Estimated by a model fitted to DFT

zinc-blende GaAs (F-43m), one B atom in place of a host Ga atom with substitutional Ge on the Ga site as its nearest neighbour | ML-estimated HSE06 | binding energy, neutral complex from neutral partners -0.03 eV
zinc-blende BAs, Ca occupying one B site and interstitial Li on neighbouring sites | estimated HSE06 | charge-conserving binding energy for Ca_B(0) + Li_i(+1) → Ca_B–Li_i(+1) 0.66 eV
α-SnO (P4/nmm), Ge_Sn-Hf_Sn complex | ML-estimated HSE06 | binding energy (positive if they attract) (Ge_Sn(0) + Hf_Sn(0) → Ge_Sn–Hf_Sn(0)) 0.05 eV
cubic Y2O3 (Ia-3), Cl_O-Li_Y pair | surrogate HSE06 | complex binding energy with E_F at the conduction band's bottom 0.96 eV
zinc-blende CdTe (F-43m), complex of a Br atom occupying a Te site and I on the Te site | estimated HSE06 | binding energy, neutral complex from neutral partners -0.07 eV
α-quartz GeO2 (P3121), nearest-neighbor pair of a Zr_Ge substitution and Ca on the Ge site | ML-HSE06 | fixed-charge binding energy for Ca_Ge(+1) + Zr_Ge(0) → Ca_Ge–Zr_Ge(+1) 0.82 eV
monoclinic HfO2 (P21/c), Cu interstitial immediately neighbouring the N_i defect | surrogate HSE06 | energy gain upon Cu_i(+1) + N_i(-3) → Cu_i–N_i(-2) 1.44 eV
rock-salt MgO, complex of Li on the Mg site and a Mn atom occupying a Mg site | ML-estimated HSE06 | fixed-charge binding energy for Li_Mg(-1) + Mn_Mg(-1) → Li_Mg–Mn_Mg(-2) -0.37 eV
hafnon (HfSiO4), Zn_Si substitutional defect next to one Be atom in place of a host Hf atom | ML-HSE06 | complex binding energy with E_F at the conduction band's bottom -1.09 eV
monoclinic ZrO2, nearest-neighbour configuration of Ba at a site normally held by Zr and Sr at a site normally held by Zr | ML-HSE06 | binding energy associated with Ba_Zr(0) + Sr_Zr(0) → Ba_Zr–Sr_Zr(0) 1.54 eV
4H-SiC (P63mc), O_C-Sc_Si complex | estimated HSE06 | binding energy when E_F lies at the valence band's top 1.94 eV
h-BN, nearest-neighbor pair of a K atom at an interstitial site and Ge on the B site | surrogate HSE06 | binding energy for Ge_B(0) + K_i(+1) → Ge_B–K_i(+1) 0.56 eV
α-quartz SiO2, silicon vacancy next to interstitial potassium | surrogate HSE06 | binding energy (positive if they attract) (between neutral defects) 6.55 eV
silicon, Te on Si's site next to interstitial Li | ML-estimated HSE06 | binding energy with the Fermi level at the valence band's top -0.74 eV
zinc-blende GaP, I atom occupying a P site paired with substitutional Zr on the Ga sublattice | estimated HSE06 | neutral-state association energy 0.95 eV
hexagonal La2O3, nearest-neighbor pair of a N atom occupying an O site and a Ca_La substitution | estimated HSE06 | stabilization energy of the pair in Ca_La(-1) + N_O(+4) → Ca_La–N_O(+3) 1.21 eV